Rough figures, taken from calculations and perturbed at random.

For Mo migration by the interstitial mechanism in SiC (P63mc, 4H, charge +1, unpaired electrons: 1), we find the approximate r²SCAN ΔE_m for migration in the (0 0 1) plane to be 2.88 eV.
With approximate r²SCAN, the three-dimensional migration energy for Co_{i} migration in gallium monoarsenide (1+ charge state, unpaired electrons: 2) (remark: The search reached its limit of time before it had tried every likely hop, so a lower path is likelier than usual) is 0.7 eV.
As for Co_{i} migration in disilicon dinitride oxide (No. 36, orthorhombic, neutral charge state, unpaired electrons: 1), the [0 0 1] migration barrier with approximate HSE06 comes out at about 0.81 eV.
The approximate r²SCAN number for the [0 1 0] migration barrier of Mn_{i} migration in gallium sesquioxide (No. 12, β-phase, 2+ charge state, unpaired electrons: 5) is about 0.5 eV.
[approximate HSE06] The three-dimensional migration energy for B_{i} migration in SiGe (No. 216, ordered zinc-blende, 1+ charge state) is 0.60 eV.
Evaluating the three-dimensional migration energy for Cl_{i} migration in indium monophosphide (1- charge state) with approximate r²SCAN gives 0.88 eV.
Question: For B migration by the interstitial mechanism in Ir (Fm-3m, fcc), what is the three-dimensional migration energy in approximate r²SCAN? Answer: 2.64 eV.
For N migration by the vacancy mechanism in C (Fd-3m, diamond-cubic, on C's site, paired with a vacancy of C, charge -1, unpaired electrons: 2) (remark: If the spin changes on the way, to 0 unpaired electrons, the barrier in r2SCAN could be as low as 5.76 eV; If the spin changes on the way, to 0 unpaired electrons, the barrier in HSE06 could be as low as 6.05 eV, or lower if opposite spins part), the approximate HSE06 three-dimensional migration energy is about 6.4 eV.
As for Cu_{i} migration in aluminum(III) oxide (No. 167, corundum, 2+ charge state, unpaired electrons: 1), the three-dimensional migration energy with approximate HSE06 comes out at about 2.0 eV.
The value we adopt for the approximate HSE06 three-dimensional migration energy of diffusion of the In_{Sc}-Vac_{Sc} complex in scandium sesquioxide (No. 206, bixbyite, 3- charge state) is 2.7 eV.
Based on approximate HSE06, the [0 0 1] migration barrier for Zn_{i} migration in titanium(IV) oxide (No. 136, rutile, 2+ charge state) is estimated at about 0.3 eV.
Within the approximate HSE06 approximation, the three-dimensional migration energy for diffusion of the N_{C}-Vac_{C} complex in carborundum (No. 216, 3C, 2+ charge state, unpaired electrons: 1) takes the value 4.6 eV.
For W_{i} migration in boron nitride (No. 216, zinc-blende, 2+ charge state), approximate r²SCAN gives the three-dimensional migration energy as about 1.95 eV.
According to approximate r²SCAN, the [0 0 1] migration barrier for Ru migration by the interstitial mechanism in GeO2 (P3121, α-quartz, charge +1, unpaired electrons: 3) equals about 0.57 eV.
Our approximate r²SCAN estimate of the ΔE_m for migration in the (0 0 1) plane for Ar_{i} migration in tungsten(IV) selenide (No. 194, bulk 2H, neutral charge state) (remark: r2SCAN's barrier changed by -0.32 eV from the smaller supercell to the larger, so it may not be converged in the cell's size) is 1.75 eV.
Using approximate HSE06, we find that the three-dimensional migration energy for Ca migration by the interstitial mechanism in Y2O3 (Ia-3, bixbyite, charge +2) is about 1.8 eV.
The value we adopt for the approximate r²SCAN ΔE_m for migration in the (1 0 0) plane of Au_{i} migration in zirconium(IV) oxide (No. 14, monoclinic, 1- charge state) (remark: The r2SCAN search in 96 sites also met a path whose top is at only about 1.3 eV) is about 2.15 eV.
